At the ML-DFT-r2SCAN level, Au3Cu2Ge [No. 36] shows an energy of formation including the spin-orbit interaction of 0.05 eV atom⁻¹.
At the ML-r²SCAN+rVV10 level, P4/mmm MnIr(110) on P-3m1 Sb2Te(0001) shows a CPD of 0.49 eV.
At the ML-r²SCAN+rVV10 level, K8As2Se [No. 12] shows a mh* (∥ c) of 6.4 m₀.
At the ML-r²SCAN+rVV10 level, Na3NbTe2S2 [Fmm2] shows an estimated minimum direct band gap of 1.38 eV.